What's the ML-estimated volume per atom of C1 Na2 O8 P2 Th1? It's 13.1 Å³.